Output of a DFT surrogate for possibly hypothetical materials

[ML-r2SCAN meta-GGA] LaMnGe3 (P63/mmc, no. 194), V_La[0] center, under lanthanum-rich conditions: net moment change = -0.1 μB
[ML-r²SCAN+rVV10] C6H8VO4 (C2/c, no. 15), Vac_V[0] center, under vanadium-rich conditions: net moment change = -0.1 μB
[ML-r2SCAN meta-GGA] ZnGa5 (I4/mcm), neutral Ga vacancy, Ga-rich: net moment change = 0.0 μB
[ML-r2SCAN meta-GGA] RbHBrF7 (P-1, no. 2), V_F[0] center, under fluorine-rich conditions: net moment change = 1.0 μB
[ML-r2SCAN meta-GGA] TiNiGa (P-62m), neutral Ni vacancy, Ni-rich: net moment change = 0.0 μB
[ML-r2SCAN meta-GGA] ScGa3N4 (Cm, no. 8), V_N[0] center, under nitrogen-rich conditions: net moment change = 1.0 μB
[ML-r2SCAN meta-GGA] Sc3B3C (Cmcm), neutral Sc vacancy, Sc-rich: net moment change = 0.0 μB
[ML-r2SCAN meta-GGA] Bi4FeSb2S10 (Pbcm, no. 57), V_Fe[0] center, under iron-rich conditions: net moment change = 3.7 μB